Properties predicted by machine learning for possibly hypothetical materials (not simulated directly)

[ML-r²SCAN+rVV10] triclinic HfZrO4(101) [baddeleyite (-101)] with a cubic InAs(110) overlayer (remark: this method failed a lab check): ideal work of separation = 0.70 J m-2
[ML-r²SCAN+rVV10] hexagonal LaGa2(10-12) with a cubic BaMoO3(100) overlayer (remark: this method failed a lab check): ideal work of separation = 2.37 J m-2
[ML-r²SCAN+rVV10] monoclinic HfSe3(001) with an orthorhombic ScAlN2(100) [wurtzite (11-20)] overlayer (remark: this method failed a lab check): ideal work of separation = 0.57 J m-2
[ML-r²SCAN+rVV10] hexagonal V2AlC(0001) with a B2 TiTc(111) overlayer (remark: this method failed a lab check): ideal work of separation = 4.97 J m-2
[ML-r²SCAN+rVV10] tetragonal WSi2(001) with an orthorhombic BaTiO3(100) overlayer (remark: this method failed a lab check): ideal work of separation = 2.03 J m-2
[ML-r²SCAN+rVV10] half-Heusler NbFeSb(110) with a hexagonal Hf5Ge3(10-11) overlayer, fit 2 (remark: this method failed a lab check): ideal work of separation = 3.39 J m-2
[ML-r²SCAN+rVV10] P4/nmm ZrSiSe(001) on Imma Zn2SnO4(100) [spinel (110)] (remark: this method failed a lab check): ideal work of separation = 0.65 J m-2
[ML-r²SCAN+rVV10] I41/amd Sn(101) on Fm-3m Tl2PtCl6(111) (remark: this method failed a lab check): ideal work of separation = 0.46 J m-2
[ML-r²SCAN+rVV10] tetragonal FePt(001) with a HfO2(010) (Pbca) overlayer (remark: this method failed a lab check): ideal work of separation = 2.75 J m-2
[ML-r²SCAN+rVV10] tetragonal ZrSiSe(001) with a tetragonal FeNi(001) overlayer, fit 2 (remark: this method failed a lab check): ideal work of separation = 1.86 J m-2
[ML-r²SCAN+rVV10] trigonal HfSe2(0001) with a rhombohedral TiNb3O6(10-11) overlayer (remark: this method failed a lab check): ideal work of separation = 0.50 J m-2
[ML-r²SCAN+rVV10] Fm-3m SrF2(110) on Fm-3m Au(110) (remark: this method failed a lab check): ideal work of separation = 0.65 J m-2
[ML-r²SCAN+rVV10] tetragonal Ni3P(110) with an orthorhombic Ir2Si(010) overlayer (remark: this method failed a lab check): ideal work of separation = 3.46 J m-2
[ML-r²SCAN+rVV10] hexagonal ZnS(10-10) [4H polytype] with a zircon-type TaBO4(110) overlayer (remark: this method failed a lab check): ideal work of separation = 0.47 J m-2
[ML-r²SCAN+rVV10] Pm-3m SrMg(110) on P63mc AlN(0001)A (remark: this method failed a lab check): ideal work of separation = 2.24 J m-2
[ML-r²SCAN+rVV10] trirutile MgTa2O6(100) with a trigonal BaSb2O6(10-11) overlayer (remark: this method failed a lab check): ideal work of separation = 1.29 J m-2
[ML-r²SCAN+rVV10] chalcopyrite AgAlTe2(110) with an orthorhombic Ca2Sn(001) overlayer (remark: this method failed a lab check): ideal work of separation = 1.17 J m-2
[ML-r²SCAN+rVV10] Pm-3m SrZrO3(100) on R-3m Ba3Nb2O8(0001) (remark: this method failed a lab check): ideal work of separation = 1.33 J m-2
[ML-r²SCAN+rVV10] cubic Si(110) with a cubic NbN(100) overlayer (remark: this method failed a lab check): ideal work of separation = 1.89 J m-2
[ML-r²SCAN+rVV10] orthorhombic InPO4(001) with a cubic CdS(110) overlayer (remark: this method failed a lab check): ideal work of separation = 1.00 J m-2
[ML-r²SCAN+rVV10] rhombohedral Ge4As2Te7(0001) with a hexagonal PtSb(10-11) overlayer (remark: this method failed a lab check): ideal work of separation = 0.92 J m-2
[ML-r²SCAN+rVV10] I4/mmm WSi2(101) on P63/mmc K3Sb(0001) (remark: this method failed a lab check): ideal work of separation = 0.74 J m-2
[ML-r²SCAN+rVV10] orthorhombic CsPbBr3(010) with a body-centered tetragonal In(110) overlayer (remark: this method failed a lab check): ideal work of separation = 0.40 J m-2
[ML-r²SCAN+rVV10] C2/m CuAl(10-1) on Fm-3m Au(110) (remark: this method failed a lab check): ideal work of separation = 3.05 J m-2